Values estimated by a neural network

ML-r2SCAN on a learned potential's paths run on silver gallium sulfide (R-3m), diffusion of interstitial Ag, ion charge: 1, path: the easiest finished: migration energy = 0.08 eV
ML-r2SCAN meta-GGA run on Ca3Gd3Ni16 (P3m1) finished: plasma frequency = 2.42 eV
ML-r2SCAN meta-GGA run on La8NdY7Te2Se14 (P1) finished: bulk modulus B = 73 GPa
ML-r2SCAN+rVV10 run on Ba3(BO3)As (P63/mmc), (10-12) surface finished: IP = 1.95 eV
ML-r2SCAN meta-GGA run on Ca2ScNbO6 (P21/c), temperature: 300 finished: directionally averaged lattice thermal conductivity κl at 300 K for a monoisotopic composition (Peierls–Boltzmann equation, r2SCAN) = 4.8 W/mK
ML-r2SCAN meta-GGA run on TiFe2Rh (210) surface (F-43m) finished: hydrogen adsorption energy calculated with the r²SCAN functional = -0.80 eV
ML-r2SCAN with HSE06 band edges run on BaLa2PdO5 (P4/mbm), K on Ba's site (remark: further charges may be stable) finished: (0/-) thermodynamic transition level above the valence band edge = 0.59 eV
ML-r2SCAN meta-GGA run on TmLu3O6 (F-43m) (remark: 4f levels left out) finished: estimated band-gap energy = 4.13 eV
ML-r2SCAN+rVV10 run on Ba6SbAs2P (P21/c) (remark: without LO-TO splitting) finished: highest optical phonon frequency at Γ = 212 cm-1
an ML model of the study of a defect (r2SCAN+rVV10, against HSE06's band edges) run on Cs3InAs2 (Ibam), H interstitial (remark: further charges may be stable) finished: formation energy of the defect with the Fermi level at mid-gap, under growth conditions that favour it = 0.85 eV
ML-r2SCAN+rVV10 run on Cs2Rb2LiGa2AgAs4 (C2) finished: hole effective mass = 0.83 mₑ
ML-r2SCAN meta-GGA run on CuGa12Al6 (R-3) finished: plasma frequency = 6.03 eV
an ML model of the study of adsorption in HSE06 (starting from r2SCAN's structures) run on Mg3NbN4 (Pm-3m), (100) surface finished: DFT-HSE06 adsorption energy of atomic hydrogen = -1.76 eV
ML-r2SCAN+rVV10 run on MgSiS3 (R-3), (0001) surface finished: IP = 6.98 eV
an ML model of a dielectric-dependent hybrid with spin–orbit coupling run on junction between AgTaO3 and SrTi0.75Zr0.25O3, pseudomorphic on SrTiO3(001) (remark: this method failed a lab check) finished: valence-band edge of the first layer above that of the second layer = 0.62 eV
ML-r2SCAN meta-GGA run on CaLaAuGe (F-43m) finished: plasma frequency = 1.59 eV
ML-HSE06 hybrid DFT run on Sr3Nb4O12F2 (R-3m) finished: clamped-ion dielectric permittivity ε(∞) = 4.29
ML-r2SCAN+D4 run on Y5Cr2C2Br2N (R-3m) finished: E_form = -0.96 eV/atom
ML-r2SCAN+U run on KPdO2 (100) surface (Amm2) finished: IP = 2.35 eV
ML-r2SCAN meta-GGA run on Sc11Ge10 (001) surface (I4/mmm) finished: surface energy per unit area = 1.28 J m⁻²
ML-r2SCAN meta-GGA run on Al3ReO7 (Cmcm) finished: electron effective mass = 3.9 mₑ
ML-r2SCAN meta-GGA run on ScAg2Sn (P4/mmm) finished: estimated band-gap energy = 0.00 eV
ML-r2SCAN meta-GGA run on Ti2CrCoPt2Al2 (P-4m2) finished: bulk modulus B = 190 GPa
ML-r2SCAN+rVV10 run on CsErNb6Br18 (P-31c) finished: electron effective mass = 9.9 mₑ
ML-r2SCAN with HSE06 band edges run on Ba2Ge3O8 (P-3), vacant O site, under the most favorable growth conditions for the defect (remark: further charges may be stable) finished: midgap formation energy = 0.63 eV
ML-r2SCAN+U+rVV10 run on LiCr5Si8Te24 (C2) finished: E_form = -0.26 eV/atom
ML-r2SCAN with hybrid band edges run on amorphous Si0.8Al0.2O1.9 on 4H-SiC (remark: a learned potential made the glass; this method failed a lab check) finished: conduction-band offset ΔEc (insulator relative to the semiconductor) = 2.57 eV
ML-r2SCAN with hybrid band edges run on amorphous Ti0.6B0.4O1.31N0.33–Si interface (remark: a learned potential made the glass; this method failed a lab check) finished: conduction-band offset ΔEc (insulator relative to the semiconductor) = 0.33 eV
ML-r2SCAN+rVV10 run on RbCsSe (Pnma), Cs and Rb on each other's sites, charge: 0 finished: energy cost of swapping two nearby atoms = 0.19 eV
ML-r2SCAN+rVV10 with HSE06 band edges run on I-42d AgAlS2(103) on I41/amd NbBO4(110) finished: valence-band edge of the film above that of the substrate = 2.75 eV
ML-r2SCAN+rVV10 with HSE06 band edges run on P-3m1 BaMg2Sb2(0001) on Fm-3m CdO(100) finished: valence-band edge of the film above that of the substrate = 1.76 eV
ML-r2SCAN meta-GGA run on amorphous Ta87K13 oxide (remark: a learned potential made the glass) finished: zero-frequency dielectric constant = 18.0